orthorhombic magnesium copper phosphide MgCuP (Pnma, orthorhombic), Cu–Mg exchange defect, charge: 0 by ML-DFT (r2SCAN) => formation energy of a pair of neighbouring anti-site defects 1.43 eV
Ti2AgC (P21/m), Ag and Ti on each other's sites, charge: 0 by ML-DFT (r2SCAN) => formation energy of a pair of neighbouring anti-site defects 2.54 eV
triclinic intermetallic CaAl₂Sn₃Rh₂ (P1̄, triclinic), Al–Rh exchange defect, charge: 0 by ML-DFT (r2SCAN) => formation energy of a pair of neighbouring anti-site defects 1.83 eV
tetragonal Cu₃TaTe₄ (copper tantalum telluride) (I4̄c2, tetragonal), Cu–Ta exchange defect, charge: 0 by ML-r²SCAN+rVV10 => formation energy of a pair of neighbouring anti-site defects 2.48 eV
tetragonal CuGaSe₂ (copper gallium diselenide) (I4̄2d, tetragonal), Ga–Cu exchange defect, charge: 0 by ML-DFT (r2SCAN) => formation energy of a pair of neighbouring anti-site defects 0.84 eV
TiFe2Co (P4/mmm), Fe and Ti on each other's sites, charge: 0 by ML-DFT (r2SCAN) => formation energy of a pair of neighbouring anti-site defects 0.21 eV
NiPd (P4/mmm), Ni and Pd on each other's sites, charge: 0 by ML-DFT (r2SCAN) => formation energy of a pair of neighbouring anti-site defects 0.17 eV
orthorhombic In₃Ge₃Pd₂Pt₄ (Fddd, orthorhombic), Ge–In exchange defect, charge: 0 by ML-DFT (r2SCAN) => formation energy of a pair of neighbouring anti-site defects 0.35 eV